These calculated values have been blurred a little, so none is exact

- w-AlN, Ca on the Al sublattice paired with substitutional Y on the Al site at nearest-neighbour distance: approximate HSE06 (+1/0) level measured from the valence band maximum 1.58 eV
- rock-salt MgO, O vacancy paired with interstitial H: approximate HSE06 (remark: the atom fills the vacancy; at or just beyond a band edge in HSE06) +1/-1 charge-state transition energy above the VBM 6.8 eV
- α-quartz SiO2, C-on-O substitution directly beside substitutional Ge on the Si site: approximate HSE06 (remark: C_O–Ge_Si(+2) has rearranged away from the named sites; C_O–Ge_Si can rearrange into a lower defect) ε(+2/0) − E_V 2.86 eV
- 4H-SiC in P63mc, interstitial O directly beside a single Si vacancy: approximate HSE06 (remark: v_Si–O_i(0) can rearrange into a lower defect; v_Si–O_i can rearrange into a lower defect) 0/-1 level, VBM-referenced 2.14 eV
- wurtzite ZnO in P63mc, Sn on Zn's site next to a vacancy of Zn: approximate HSE06 ε(+2/+1) referenced to the valence band edge 0.33 eV
- monoclinic ZrO2, missing O atom beside a Ca_Zr substitution: approximate HSE06 (0/-1) level measured from the valence band maximum 3.82 eV
- HfO2 in Pca21, Si-on-Hf substitution with a single O vacancy as its nearest neighbour: approximate HSE06 ε(+1/0) referenced to the valence band edge 4.3 eV
- A-type La2O3, Al substituting for La next to a vacancy on the La sublattice: approximate HSE06 (remark: the host may rearrange around Al_La–v_La(-1); Al_La–v_La can rearrange into a lower defect) transition level above valence band (-1/-3) 1.13 eV
- cubic ZnSe, complex of the Al_Zn substitutional defect and the V_Zn defect at nearest-neighbour separation: approximate HSE06 (remark: the host may rearrange around Al_Zn–v_Zn(+1)) +1/0 thermodynamic level (from VBM) -0.05 eV
- β-Ga2O3, Ge on the Ga site paired with an O atom at an interstitial site: approximate HSE06 ε(+1/-1) referenced to the valence band edge 2.98 eV
- Hf0.5Zr0.5O2 in hafnia's polar orthorhombic form, with Hf and Zr in alternate (001) planes, La on Zr's site next to Sr on Hf's site: approximate HSE06 (remark: the host may rearrange around La_Zr–Sr_Hf(+1)) transition level above valence band (+1/0) 1.14 eV
- silicon, Au_Si-In_Si pair: approximate HSE06 +1/0 ionization level above the VBM 0.9 eV
- In0.5Ga0.5As, with In and Ga in alternate (001) planes (the real alloy is mostly random), S on As's site next to interstitial H: approximate HSE06 +2/0 ionization level above the VBM 0.11 eV
- C in Fd-3m, complex of interstitial C and substitutional P on the C site at nearest-neighbour separation: approximate HSE06 (remark: P_C–C_i(+1) is lower with its parts further apart) E(+2/+1) − E_VBM -0.92 eV
- rutile TiO2, substitutional Al on the Ti site immediately neighbouring a vacant O site: approximate HSE06 (remark: sensitive to the host's soft mode) transition level for +2/+1 relative to the VBM 0.27 eV
- 2H-MoS2, vacant Mo site next to a single O atom replacing S: approximate HSE06 (remark: O_S–v_Mo(-3) may not be converged; at or just beyond a band edge in HSE06) location of ε(-2/-3) above the valence band edge 1.22 eV
- cubic Y2O3 in Ia-3, Ca occupying one Y site and Ge substituting for Y side by side: approximate HSE06 (remark: some electrons of Ca_Y–Ge_Y(-3) may be the host's own) transition level for -2/-3 relative to the VBM 5.44 eV
- alpha-SnO, complex of In substituting for Sn and a missing Sn atom: approximate HSE06 -1/-3 level relative to the VBM 0.43 eV